Output of a DFT surrogate for possibly hypothetical materials (not calculations):

| Crystal | Symmetry | Case | Functional | Remark | Result |
|---|---|---|---|---|---|
| In0.5625Al0.1875Ga0.25As/Al0.5Ga0.5As0.5625P0.25Sb0.1875 on In0.4375Ga0.5625As(001) | - | - | ML-HSE06 with spin–orbit coupling | this method failed a lab check | conduction band discontinuity ΔEc (positive if higher in the second layer) 0.5 eV |
| rhombohedral Al₁₀GePtW | #160 | (01-15) surface | ML-r²SCAN | - | γ_surf 1.2 J m-2 |
| film of TiP on c-BN (110) | - | - | ML-r²SCAN with HSE06 band edges | this method failed a lab check | n-type Schottky barrier 3.2 eV |
| monoclinic Be₂Si₂As₃P | #5 | - | ML-r²SCAN+rVV10 | - | predicted band-gap energy 1.2 eV |
| orthorhombic Pt₃Sn₄Co₆La₂₄ | #39 | - | ML-r²SCAN | - | predicted band-gap energy 0.0 eV |
| tetragonal Ni₂ZrC₂ | #127 | (110) surface | ML-r²SCAN | - | work function 4.1 eV |
| monoclinic Ba₃Ge₄SO₁₀ | #4 | - | ML-r²SCAN | - | rigidity modulus 27 GPa |
| Ti2VPt9 | P4/mmm | - | ML-r²SCAN, from the Fermi surface | - | mean free-carrier plasma frequency ωpl 2.7 eV |
| β-In₀.₂₅Ga₁.₇₅O₃/β-Al₁.₅Ga₀.₅O₃, coherently strained to (001)-oriented β-In₀.₂₅Ga₁.₇₅O₃ | - | - | an ML model of a dielectric-dependent hybrid with spin–orbit coupling | this method failed a lab check | conduction band discontinuity ΔEc (positive if higher in the second layer) 1.3 eV |
| β-Al₀.₂₅Ga₁.₇₅O₃/β-Ga₂O₃, coherently strained to (−201)-oriented β-Al₀.₅In₀.₅GaO₃ | - | - | an ML model of a dielectric-dependent hybrid with spin–orbit coupling | this method failed a lab check | valence band discontinuity ΔEv (positive if higher in the first layer) 0.0 eV |
| LaThRu2Se2O12 | P222 | - | ML-r²SCAN+U | - | hole effective mass 8 m0 |
| monoclinic GaZnHfO₅ | #12 | - | ML-r²SCAN | - | rigidity modulus 45 GPa |
| cubic Sc₄Ge₃ | #220 | point defect N_Ge | ML-HSE | further charges may be stable | (0/-) thermodynamic transition level above the valence band edge 0.3 eV |
| orthorhombic Sn₂Hf₅Sc | #42 | - | ML-r²SCAN | - | predicted band-gap energy 0.0 eV |
| AlAs | F-43m | O on As's site | ML-HSE | further charges may be stable | (+/0) thermodynamic transition level above the valence band edge 0.9 eV |
| tetragonal Sr₃Ra₃Si₄O₁₄ | #139 | (001) surface | ML-r²SCAN+rVV10 | - | ionization potential (IP) 3.7 eV |
| cubic Cr₄BiLiS₈ | #216 | - | ML-r²SCAN | - | me* 0.7 m0 |
| PbHf0.5Sn0.5O3/PbHfO3 on GdScO3(001) | - | - | an ML model of a dielectric-dependent hybrid with spin–orbit coupling | this method failed a lab check | valence band discontinuity ΔEv (positive if higher in the first layer) -0.1 eV |
| orthorhombic Ho₅YSi₂ | #65 | - | ML-GGA-PBEsol | - | K0 59 GPa |
| single-layer WSi₂N₄/Zn (10-10) interface | - | - | ML-r²SCAN+rVV10 with HSE06 band edges | this method failed a lab check | n-type Schottky barrier 1.2 eV |
| Pm-3m CsPbCl3(100) on Fm-3m PbTe(111) | - | - | ML-r²SCAN+rVV10 with HSE06 band edges | - | valence band discontinuity ΔEv (positive if higher in the film) -0.6 eV |
| cubic NbTi₃N₄ | #221 | pair of Ti_Nb and Nb_Ti antisite defects, charge: 0 | ML-r²SCAN | - | total energy change on exchanging the positions of two nearby atoms -0.3 eV |
| orthorhombic TaCaZr | #74 | - | ML-r²SCAN | - | rigidity modulus 29 GPa |
| CuGaSe₂ (101) on TaON (100) | - | - | ML-r²SCAN+rVV10 with HSE06 band edges | - | valence band discontinuity ΔEv (positive if higher in the film) 2.2 eV |